| crystal | space group | system | functional | remark | result |
|---|---|---|---|---|---|
| NaLiEu2I3Cl3 | R3 | (11-23) surface | ML-r2SCAN+rVV10 | - | surface energy 0.3 J/m2 |
| a-S<sub>63</sub>Sb<sub>30</sub>As<sub>7</sub> | - | - | ML-r2SCAN+rVV10 | a learned potential made the glass | density 3.8 g/cm³ |
| MoN2 | P63/mmc | (0001) surface, from the bulk band edges | ML-HSE06 | - | ionization energy 7.2 eV |
| HfRh on a c-BN(110) substrate | - | - | ML-r2SCAN with HSE06 band edges | this method failed a lab check | electron barrier 3.0 eV |
| calcium selenide (CaSe) | P6<sub>3</sub>/mmc | (10-12) facet | ML-r2SCAN+rVV10 | - | surface energy 0.9 J/m2 |
| Mg<sub>2</sub>CaZnO<sub>4</sub> | I-42m | - | ML-r2SCAN | - | electronic permittivity 3.2 |
| Y4As2O | I4/mmm | - | ML-r2SCAN+rVV10 | - | formation energy -1.8 eV/atom |
| a-Te<sub>45</sub>Si<sub>23</sub>As<sub>19</sub>Se<sub>13</sub> | - | - | ML-r2SCAN+D3 | a learned potential made the glass | formation energy 0.0 eV/atom |